Surrogate-model predictions

{"compound": "Rh(001) bonded to BaO-terminated BaTiO3(001)", "method": "ML-estimated r²SCAN+rVV10", "remark": "this method failed a lab check: a work of adhesion's change between two substrates", "interfacial cleavage energy [J/m2]": 0.89}
{"compound": "tetragonal ZrO2(101)/rhombohedral Bi2Se3(0001)", "method": "ML-estimated r²SCAN+rVV10", "work of separation (WoS) [J/m2]": 0.27}
{"compound": "hexagonal LaGa2(0001)/chalcopyrite AgGaTe2(101)", "method": "ML-estimated r²SCAN+rVV10", "remark": "this method failed a lab check: work of separation", "work of separation (WoS) [J/m2]": 2.04}
{"compound": "tetragonal Ta3B2(100)/hexagonal NiSb(10-10)", "method": "ML-estimated r²SCAN+rVV10", "work of separation (WoS) [J/m2]": 3.05}
{"compound": "fluorite-type PrH2(110)/hexagonal PbI2(0001) [4H polytype]", "method": "ML-estimated r²SCAN+rVV10", "remark": "this method failed a lab check: work of separation", "work of separation (WoS) [J/m2]": 0.51}
{"compound": "Fm-3m InTe(111) on P-3m1 NiTe2(0001)", "method": "ML-estimated r²SCAN+rVV10", "work of separation (WoS) [J/m2]": 0.63}
{"compound": "1T-PtTe2(0001)/rhombohedral ScCl3(0001)", "method": "ML-estimated r²SCAN+rVV10", "remark": "this method failed a lab check: work of separation", "work of separation (WoS) [J/m2]": 0.19}
{"compound": "Be(0001) bonded to C49-type TiSi2(001)", "method": "ML-estimated r²SCAN+rVV10", "remark": "this method has passed no lab check, and failed one on pairs that react", "interfacial cleavage energy [J/m2]": 2.42}
{"compound": "cubic HoTe(100)/cubic PdCu3(110)", "method": "ML-estimated r²SCAN+rVV10", "work of separation (WoS) [J/m2]": 2.16}
{"compound": "413 MAX phase AlTi4N3(0001)/orthorhombic RuAs2(101)", "method": "ML-estimated r²SCAN+rVV10", "remark": "this method failed a lab check: work of separation", "work of separation (WoS) [J/m2]": 4.34}
{"compound": "D022 NbGa3(001)/cubic HfW2(111)", "method": "ML-estimated r²SCAN+rVV10", "work of separation (WoS) [J/m2]": 4.86}
{"compound": "Im-3m Na(100) on Aem2 Bi2TeO5(100)", "method": "ML-estimated r²SCAN+rVV10", "remark": "this method failed a lab check: work of separation", "work of separation (WoS) [J/m2]": 0.66}
{"compound": "Cmcm TaB(010) on Fddd TiSi2(111)", "method": "ML-estimated r²SCAN+rVV10", "work of separation (WoS) [J/m2]": 4.24}
{"compound": "hexagonal Ti(10-10)/cubic BaNbO3(100)", "method": "ML-estimated r²SCAN+rVV10", "work of separation (WoS) [J/m2]": 3.11}
{"compound": "CsCl-type NdHg(110)/antifluorite Na2Te(110)", "method": "ML-estimated r²SCAN+rVV10", "remark": "this method failed a lab check: work of separation", "work of separation (WoS) [J/m2]": 0.89}
{"compound": "TiSi2(010) [Fddd]/fcc Pd(111)", "method": "ML-estimated r²SCAN+rVV10", "work of separation (WoS) [J/m2]": 4.48}
{"compound": "brownmillerite Ba2In2O5(100)/orthorhombic SiSe2(010)", "method": "ML-estimated r²SCAN+rVV10", "work of separation (WoS) [J/m2]": 1.44}
{"compound": "hexagonal Cr2AlC(0001)/orthorhombic ThS2(011)", "method": "ML-estimated r²SCAN+rVV10", "remark": "this method failed a lab check: work of separation", "work of separation (WoS) [J/m2]": 2.33}
{"compound": "orthorhombic SrCO3(101)/cubic LaN(100)", "method": "ML-estimated r²SCAN+rVV10", "work of separation (WoS) [J/m2]": 0.69}
{"compound": "Au(001) bonded to YAlO3(010)", "method": "ML-estimated r²SCAN+rVV10", "remark": "this method failed a lab check: a work of adhesion's change between two substrates", "interfacial cleavage energy [J/m2]": 1.57}
{"compound": "perovskite PrScO3(100)/cubic SrTiO3(110)", "method": "ML-estimated r²SCAN+rVV10", "work of separation (WoS) [J/m2]": 2.81}
{"compound": "CsCl-type PrHg(110)/hexagonal Co(0001)", "method": "ML-estimated r²SCAN+rVV10", "work of separation (WoS) [J/m2]": 3.02}
{"compound": "hexagonal Zr5Al3C(10-10)/tetragonal Ba3TiS5(001)", "method": "ML-estimated r²SCAN+rVV10", "remark": "this method failed a lab check: work of separation", "work of separation (WoS) [J/m2]": 1.22}
{"compound": "Ta(110) bonded to Mo2B(101)", "method": "ML-estimated r²SCAN+rVV10", "remark": "this method has passed no lab check, and failed one on pairs that react", "interfacial cleavage energy [J/m2]": 5.33}
{"compound": "orthorhombic Zr2Se(010)/tetragonal PdHg(110)", "method": "ML-estimated r²SCAN+rVV10", "work of separation (WoS) [J/m2]": 2.53}
{"compound": "CsCl-type TmTl(111)/cubic ZrRu(110)", "method": "ML-estimated r²SCAN+rVV10", "work of separation (WoS) [J/m2]": 2.8}
{"compound": "bcc Nb(110)/trigonal Ta2C(0001)", "method": "ML-estimated r²SCAN+rVV10", "work of separation (WoS) [J/m2]": 5.45}
{"compound": "marcasite-type CuSe2(010)/hexagonal Hf3Al3C5(0001)", "method": "ML-estimated r²SCAN+rVV10", "work of separation (WoS) [J/m2]": 2.34}
{"compound": "Fd-3m LiGa(100) on P4/mbm Mo3B2(100)", "method": "ML-estimated r²SCAN+rVV10", "work of separation (WoS) [J/m2]": 3.39}
{"compound": "monoclinic Zn3Mo2O9(001)/tetragonal TeO2(110)", "method": "ML-estimated r²SCAN+rVV10", "work of separation (WoS) [J/m2]": 0.93}
{"compound": "monoclinic HfS3(001)/post-perovskite CaPtO3(110)", "method": "ML-estimated r²SCAN+rVV10", "work of separation (WoS) [J/m2]": 0.56}
{"compound": "cubic YMg(111)/cubic PbTe(100)", "method": "ML-estimated r²SCAN+rVV10", "remark": "this method failed a lab check: work of separation", "work of separation (WoS) [J/m2]": 1.88}